To the reader: each result here is what a machine-learned model estimates the named functional would give, not a calculation or measurement. Some random noise has been added.

The surrogate r2SCAN+rVV10 data give the relaxed work of separation (cost per unit area of detaching the film, with the impurity on the more favourable face) for an interface holding 6.0 atoms/nm² of C between Cu(001) and V-ended 211 MAX-structured V2AlC(0001) (remark: this method has passed no lab check, and failed one on pairs that react) as 4.28 J/m^2.
With surrogate r²SCAN, the work of separation (relaxed, with the impurity staying on whichever surface gives the lower energy) for the TiAl(101)/Ti-ended 211 MAX-structured Ti2SnC(0001) interface with 1.2e15 atoms/cm² of B (remark: not checked against measurements) is 4.4 J/m^2.
The surrogate r²SCAN data give the relaxed work of separation for an interface holding 5.7e14 C atoms per square centimetre between W(110) and FeSi-structured RhSi(001) (remark: not checked against measurements) as about 2.40 J/m^2.
The surrogate r²SCAN data give the relaxed separation work (lower of the values for leaving the impurity on the film or on the substrate) for ζ-Fe2N-structured Mo2C(111) coated with Li(110), with 4.1 H atoms per square nanometre at the boundary (remark: not checked against measurements) as 2.2 J/m^2.
Question: For an interface holding H at a coverage of 0.43 ML between Sr(111) and C-ended tungsten carbide-structured WC(0001) (remark: this method has passed no lab check, and failed one on pairs that react), what is the relaxed separation work (lower of the values for leaving the impurity on the film or on the substrate) in surrogate r2SCAN+rVV10? Answer: 2.9 J/m^2.
Surrogate r²SCAN puts the interfacial work of separation (both surfaces relaxed, impurity retained by the one that binds it more strongly) for B-type pentoxide-structured Ta2O5(110) covered first with Mn at a dose of 9.5e14 cm^-2 and then with Ir(001) (remark: not checked against measurements) at 2.3 J/m^2.
Density functional theory with surrogate r²SCAN puts the work of separation (relaxed, with the impurity staying on whichever surface gives the lower energy) for Tl(0001) in contact with TaN-ended TaN(11-21) (ε-TaN type) across an interface containing 1.2e15 atoms/cm² of Al (remark: not checked against measurements) at 1.0 J/m^2.
For Mg(0001)/rock salt-structured LiF(110) with Si at 2.6 atoms per nm² between film and substrate (remark: not checked against measurements), surrogate r²SCAN gives the impurity-modified work of separation as 0.9 J/m^2.
Entry for an overlayer of Sn(100) on C40-structured TaSi2(10-11) with a sheet density of 1.1e15 Ti atoms per cm² at the buried interface (remark: this method has passed no lab check, and failed one on pairs that react): surrogate r2SCAN+rVV10 relaxed separation work = 3.0 J/m^2.
For reference, the surrogate r2SCAN+rVV10 relaxed work of separation for Re(0001) deposited over an amount of N equivalent to 0.87 ML on TiO2(101) (rutile type) (remark: this method failed a lab check: a work of adhesion's change between two substrates) is 0.6 J/m^2.
With surrogate r2SCAN+rVV10, the work of separation for an interface holding a sheet density of 1.1e15 Ti atoms per cm² between La(001) and Hf-ended orthorhombic perovskite-structured SrHfO3(101) (remark: this method failed a lab check: a work of adhesion's change between two substrates) is 1.6 J/m^2.
